Estimates for ideal, clean interfaces

Pm-3m MgAu(100) on Fm-3m Li3Sb(111) was studied in ML-estimated r2SCAN+rVV10 (remark: this method failed a lab check: work of separation), where its interface separation energy equals 1.27 J/m².

orthorhombic Ag2GeO3 (011)/cubic CdTe (110) was studied in ML-estimated r2SCAN+rVV10, where its interface separation energy equals 1.15 J/m².

cubic K2Pt (110)/MoSi2-type OsAl2 (101) was studied in ML-estimated r2SCAN+rVV10, where its interface separation energy equals 1.79 J/m².

Within ML-estimated r2SCAN+rVV10, Imma BaAg2(112) on F-43m NbRuSb(110) (remark: this method failed a lab check: work of separation) is found to have an interface separation energy of 1.84 J/m².